Estimated by a model fitted to DFT

* cubic PdCu3(100)/hexagonal cadmium selenide (11-20) interface: surrogate r2SCAN+rVV10 (remark: this method failed a lab check: work of separation) separation work 1.6 J/m²
* Fd-3m NdPt2(110) on Ama2 Sr2GeSe4(100): surrogate r2SCAN+rVV10 (remark: this method failed a lab check: work of separation) separation work 1.37 J/m²
* monoclinic magnesium tungstate (010)/tetragonal BaAu2O4(110) interface: surrogate r2SCAN+rVV10 separation work 0.73 J/m²
* Pm-3m ZrIr3(110) on Pmc21 AlGaN2(100) [wurtzite (11-20)]: surrogate r2SCAN+rVV10 (remark: this method failed a lab check: work of separation) separation work 2.76 J/m²
* wurtzite-type aluminum nitride (10−10) with an iridium(001) overlayer: surrogate r2SCAN+rVV10 (remark: this method failed its lab check) ideal work of separation (W_sep) 3.36 J/m²
* tetragonal Sr2Nb5O9(001)/cubic Sr3SnO(100) interface: surrogate r2SCAN+rVV10 separation work 1.29 J/m²
* monoclinic Sr2Ru3O10(10-1)/L10 platinum manganese (001) interface: surrogate r2SCAN+rVV10 separation work 4.55 J/m²
* orthorhombic Pt2Ge3(100)/hexagonal gallium(II) sulfide (0001) interface: surrogate r2SCAN+rVV10 (remark: this method failed a lab check: work of separation) separation work 0.7 J/m²
* tetragonal magnesium hydride (110)/zinc-blende aluminum antimonide (100) interface: surrogate r2SCAN+rVV10 separation work 0.94 J/m²
* tetragonal tantalum tetratelluride (100)/cubic V3Sb(110) interface: surrogate r2SCAN+rVV10 separation work 3.05 J/m²
* hexagonal silicon nitride (10-10)/M'-GdTaO4(010) interface: surrogate r2SCAN+rVV10 separation work 1.56 J/m²
* hafnium oxide (101) (tetragonal zirconia type) with a potassium(110) overlayer: surrogate r2SCAN+rVV10 (remark: this method failed a lab check: a work of adhesion's change between two substrates) ideal work of separation (W_sep) 0.67 J/m²
* cubic zirconium nitride (100)/cubic barium sulfide (100) interface: surrogate r2SCAN+rVV10 (remark: this method failed a lab check: work of separation) separation work 0.8 J/m²
* hexagonal LiPd(10-10)/cubic potassium hexachlorostannate (111) interface: surrogate r2SCAN+rVV10 (remark: this method failed a lab check: work of separation) separation work 1.45 J/m²
* Fm-3m TbN(100) on C2/m Y2Si2O7(010): surrogate r2SCAN+rVV10 separation work 1.34 J/m²
* tetragonal Ir3Si(001)/rutile iridium oxide (110) interface: surrogate r2SCAN+rVV10 separation work 2.71 J/m²
* tetragonal tin dioxide (110)/trigonal neodymium oxysulfide (0001) interface: surrogate r2SCAN+rVV10 separation work 1.28 J/m²
* rhombohedral Ba2BiSbO6(01-12)/hexagonal lanthanum fluoride selenide (10-10) interface: surrogate r2SCAN+rVV10 separation work 0.8 J/m²
* cubic ruthenium aluminide (100)/hexagonal zirconium(10-10) interface: surrogate r2SCAN+rVV10 separation work 5.75 J/m²
* β-Ta2N(10-10)/hexagonal Nb2AlC(0001) interface: surrogate r2SCAN+rVV10 separation work 4.52 J/m²
* hexagonal molybdenum monocarbide (10-10)/orthorhombic silicon disulfide (010) interface: surrogate r2SCAN+rVV10 (remark: this method failed a lab check: work of separation) separation work 0.38 J/m²
* MnP-type nickel monosilicide (210) with a scandium(0001) overlayer: surrogate r2SCAN+rVV10 (remark: this method has passed no lab check, and failed one on pairs that react) ideal work of separation (W_sep) 3.79 J/m²
* I4/m Nb4N5(100) on P4/nmm PrOCl(001): surrogate r2SCAN+rVV10 (remark: this method failed a lab check: work of separation) separation work 0.65 J/m²
* cubic sodium selenide (111)/cubic cobalt aluminate (100) interface: surrogate r2SCAN+rVV10 separation work 0.92 J/m²